Estimates for ideal, clean interfaces

ML-estimated r2SCAN+rVV10 run on BaZrO3(110)/VFeSb(110) junction finished: work of separation = 2.1 J/m²
ML-estimated r2SCAN+rVV10 run on Ir(001) on top of LiCl(001) (rock salt structure) (remark: this method failed a lab check: a work of adhesion's change between two substrates) finished: work of separation = 0.5 J/m²
ML-estimated r2SCAN+rVV10 run on Sn(110)/Sb2AsS2(20-1) junction (remark: this method failed a lab check: work of separation) finished: work of separation = 0.5 J/m²
ML-estimated r2SCAN+rVV10 run on YAg(110)/Ca3BiN(100) junction (remark: this method failed a lab check: work of separation) finished: work of separation = 1.5 J/m²
ML-estimated r2SCAN+rVV10 run on CuS(0001)/AlPO4(0001) junction (remark: this method failed a lab check: work of separation) finished: work of separation = 0.7 J/m²
ML-estimated r2SCAN+rVV10 run on Fm-3m K2SnCl6(110) on I-42d CuInSe2(110) finished: work of separation = 0.3 J/m²
ML-estimated r2SCAN+rVV10 run on W5Si3(110)/Pt2Si(112) junction finished: work of separation = 3.5 J/m²
ML-estimated r2SCAN+rVV10 run on YbHg(110)/Rb2O(100) junction (remark: this method failed a lab check: work of separation) finished: work of separation = 0.4 J/m²
ML-estimated r2SCAN+rVV10 run on Ir(111) on top of ZnF2(110) (rutile structure) (remark: this method failed a lab check: a work of adhesion's change between two substrates) finished: work of separation = 0.7 J/m²
ML-estimated r2SCAN+rVV10 run on Ag(111)/SrSn(010) junction finished: work of separation = 1.1 J/m²
ML-estimated r2SCAN+rVV10 run on SrTl(100)/MoB2(10-14) junction finished: work of separation = 2.1 J/m²
ML-estimated r2SCAN+rVV10 run on YB2(10-11)/MoSi2(001) junction finished: work of separation = 2.7 J/m²